ScMg₅Se₆ (space group No. 10) by ML-DFT-r2SCAN -> imaginary part of the interband dielectric function at 2 eV 0.37
Y₄MnSn₈ (space group No. 25) by ML-DFT-r2SCAN -> imaginary part of the interband dielectric function at 2 eV 20
Sm₂MgN (space group No. 194) by ML-DFT-r2SCAN -> imaginary part of the interband dielectric function at 2 eV 10
Sr₄Fe₃InSb₁₂ (space group No. 229) by ML-r2SCAN+U -> imaginary part of the interband dielectric function at 2 eV 22
Cu5IrZn7 (space group Imm2) by ML-DFT-r2SCAN -> imaginary part of the interband dielectric function at 2 eV 16
Sc₉InMo₃N₈ (space group No. 8) by ML-DFT-r2SCAN -> imaginary part of the interband dielectric function at 2 eV 14
Pd₅Ag₂Bi₅ (space group No. 12) by ML-DFT-r2SCAN -> imaginary part of the interband dielectric function at 2 eV 21
GaAs₃ (space group No. 25) by ML-DFT-r2SCAN -> imaginary part of the interband dielectric function at 2 eV 16